None of the values below was calculated or measured; each is a machine-learned estimate of what the named method would yield. Some random noise has been added.

The relaxed adhesion energy (work per area to split the interface, minimized over which surface keeps the impurity) for the Tl(0001)/MgB2(10-11) (aluminium diboride structure) interface after the addition of Mn at an areal density of 4.9 nm^-2 (remark: this method has passed no lab check, and failed one on pairs that react), according to ML-estimated r2SCAN+rVV10, is 1.94 J/m².
The ML-estimated HSE06 result for the neutral complex binding energy of a defect pair in rutile GeO2 with the Pt interstitial next to the W_Ge substitutional defect is 3.07 eV.
According to ML-estimated r2SCAN, the relaxed separation work (lower of the values for leaving the impurity on the film or on the substrate) for the interface between Au(111) and zircon-type YVO4(100) containing 7.9e14 S atoms per square centimetre (remark: not checked against measurements) equals about 0.13 J/m².
The ML-estimated r2SCAN functional places the relaxed work of separation (impurity left on the energetically preferred surface) for Mg(0001)/FeB-type TiB(101) with 9.5e14 atoms/cm² of F between film and substrate (remark: not checked against measurements) at 2.0 J/m².
Property: relaxed interfacial work of separation; system: Be(0001) deposited over B at an areal density of 3.7 nm^-2 on fluorite-type NiSi2(110) (remark: this method has passed no lab check, and failed one on pairs that react); ML-estimated r2SCAN+rVV10 value: 2.66 J/m2.
In ML-estimated r2SCAN, the impurity-modified work of separation associated with Cu(111) on WSi2(001) (molybdenum disilicide structure) with Si at a coverage of 0.47 ML trapped beneath the film (remark: not checked against measurements) is about 2.26 J/m².
Density functional theory with ML-estimated r2SCAN+rVV10 puts the work of separation after relaxation for an interface holding 12.7 Cl atoms per square nanometre between Ir(111) and rhenium diboride-type ReB2(10-10) (remark: this method has passed no lab check, and failed one on pairs that react) at 0.9 J/m².
